{"compound": "non-crystalline Ni₅₈Mo₂₅Si₁₇ (at.%)", "method": "ML-r²SCAN", "remark": "a learned potential made the glass; the modulus is about 15% above a fully relaxed glass's", "Young's modulus [GPa]": 158}
{"compound": "amorphous Ge23Se48Si29", "method": "ML-r2SCAN+rVV10", "remark": "a learned potential made the glass", "Young's modulus [GPa]": 28}
{"compound": "non-crystalline W₄₄Mo₃₅Ta₂₁ (at.%)", "method": "ML-r²SCAN", "remark": "a learned potential made the glass; the modulus is about 15% above a fully relaxed glass's", "Young's modulus [GPa]": 191}
{"compound": "amorphous Si73La11Hf10Al6 oxynitride with 20% N", "method": "ML-r2SCAN+rVV10", "remark": "a learned potential made the glass", "Young's modulus [GPa]": 99}
{"compound": "(TiO₂)₀.₉₇(SrO)₀.₀₃ glass", "method": "ML-r2SCAN+rVV10", "remark": "a learned potential made the glass", "Young's modulus [GPa]": 121}
{"compound": "Al₀.₈₅Y₀.₀₈B₀.₀₇O₀.₅₂₉N₀.₆₄₇ glass", "method": "ML-r2SCAN+rVV10", "remark": "a learned potential made the glass", "Young's modulus [GPa]": 184}
{"compound": "amorphous Bi67Nb33 oxide", "method": "ML-r2SCAN+rVV10", "remark": "a learned potential made the glass", "Young's modulus [GPa]": 53}
{"compound": "amorphous Fe74B16P10", "method": "ML-r²SCAN", "remark": "a learned potential made the glass; the modulus is about 15% above a fully relaxed glass's", "Young's modulus [GPa]": 166}
{"compound": "(ZrO₂)₀.₃₉(HfO₂)₀.₃₃(SiO₂)₀.₂₈ glass", "method": "ML-r2SCAN+rVV10", "remark": "a learned potential made the glass", "Young's modulus [GPa]": 114}
{"compound": "(La₂O₃)₀.₃₃₃(TiO₂)₀.₅₄₇(SiO₂)₀.₁₂ glass", "method": "ML-r2SCAN+rVV10", "remark": "a learned potential made the glass", "Young's modulus [GPa]": 90}
{"compound": "non-crystalline Fe₈₂Hf₁₄Ga₄ (at.%)", "method": "ML-r²SCAN", "remark": "a learned potential made the glass; the modulus is about 15% above a fully relaxed glass's", "Young's modulus [GPa]": 132}
{"compound": "Sn₁₃Zn₁₁Se₇₆ glass (at.%)", "method": "ML-r2SCAN+rVV10", "remark": "a learned potential made the glass", "Young's modulus [GPa]": 19}
{"compound": "Ge₄Sb₁₀Se₈₆ glass (at.%)", "method": "ML-r2SCAN+rVV10", "remark": "a learned potential made the glass", "Young's modulus [GPa]": 14}
{"compound": "(La₂O₃)₀.₂₅(HfO₂)₀.₄₄₆(SiO₂)₀.₂₀₃(Al₂O₃)₀.₁₀₁ glass", "method": "ML-r2SCAN+rVV10", "remark": "a learned potential made the glass", "Young's modulus [GPa]": 100}
{"compound": "Ga₇₁Si₁₅Se₁₄ glass (at.%)", "method": "ML-r2SCAN+rVV10", "remark": "a learned potential made the glass", "Young's modulus [GPa]": 76}
{"compound": "(Ga₂O₃)₀.₃₄₉(ZnO)₀.₄₅(Al₂O₃)₀.₂₀₂ glass", "method": "ML-r2SCAN+rVV10", "remark": "a learned potential made the glass", "Young's modulus [GPa]": 110}